Estimates, from a fitted model

Columns: ML-estimated incompressibility [GPa]; ML-estimated formation enthalpy [eV atom⁻¹]; ML-estimated melting temperature T_m [K]; ML-estimated coefficient of thermal conductivity [W/(m K)]; ML-estimated Debye temperature [K]
Dy2Zr2S7 83, -2.1, 1789, 1.1, 316
PdCoF7 30.7, -1.6, 705, 2.7, 302
Ir2Se9 51, -0.30, 1018, 2.9, 213
Ca$_{0.15}$Eu$_{0.85}$Pd$_{3}$B$_{0.32}$ (calcium europium palladium boride) 131, -0.65, 1524, 19, 233
Zr3AlN2 181, -1.5, 2364, 10, 509
Cr$_{2}$GeO$_{4}$ 133, -2.1, 1740, 3.6, 496
KH$_{0.1}$I$_{0.9}$ 12.8, -1.5, 852, 1.1, 136
O$_{6}$SbSr$_{2}$Tb 143, -3.0, 2431, 2.6, 457
Nb$_{0.2}$Ta$_{0.6}$CoSb (niobium tantalum cobalt antimonide) 149, -0.32, 1598, 3.3, 331
Lu$_{2}$Ru$_{2}$O$_{7}$ (lutetium ruthenium oxide) 207, -2.5, 2030, 3.6, 449
NbW$_{2}$ intermetallic 281, 0.00, 3091, 67, 337
Al$_{2}$Ga$_{7}$Sb$_{9}$ (aluminum gallium antimonide) 56, -0.24, 997, 14, 276
As$_{2}$Cl$_{4}$LiNaO$_{4}$ 18.0, -1.5, 572, 1.5, 239
CoRh$_{2}$ intermetallic 235, 0.02, 1768, 90, 451
Fe1.14Zr1.86O4 156, -3.0, 2029, 3.4, 471
B$_{2}$NdO$_{4}$ 141, -3.2, 1631, 4.0, 523
Mn$_{2}$Cr$_{3}$C (manganese chromium carbide) (space group P4$_{1}$32) 175, -0.15, 1676, 9, 515
Ir$_{0.91}$Mo$_{0.09}$ intermetallic 341, -0.10, 2554, 64, 408
Cr5Si2 175, -0.29, 2023, 26, 698
La$_{2}$Ni$_{9}$Si 136, -0.38, 1578, 16, 362
AlNiNbC (aluminum nickel niobium carbide) 183, -0.49, 1901, 24, 533
Bi$_{2}$Ni$_{3}$O$_{21}$Sr$_{6}$Te$_{3}$ 132, -2.1, 1673, 1.4, 372
RhN2 306, 0.20, 1531, 77, 692
Ba$_{2}$Zn$_{2}$AuCl$_{11}$ (barium zinc gold chloride) 24.3, -1.7, 725, 0.8, 171
Tl1.55Cd0.45Mn2O7 196, -1.5, 1374, 2.7, 376
Zr$_{2.77}$Ni$_{2}$Sn$_{0.23}$ intermetallic 131, -0.51, 1595, 6.4, 298
CsIn$_{3}$O$_{5}$ (cesium indium oxide) 102, -1.9, 1726, 3.7, 314
IrH (space group Fm-3m) 268, 0.16, 1285, 48, 307
Ho$_{5}$V$_{2}$S$_{12}$ (holmium vanadium sulfide) 84, -1.8, 1705, 1.1, 309
Ba$_{3}$Li$_{4}$Sn$_{2}$N$_{6}$ (barium lithium tin nitride) 77, -0.63, 1330, 3.2, 382
Sc$_{2}$MnCa$_{0.7}$Cu$_{0.3}$O$_{6}$ 185, -3.1, 1919, 3.0, 609
NiIr intermetallic (space group Fm-3m) 273, 0.02, 1947, 76, 386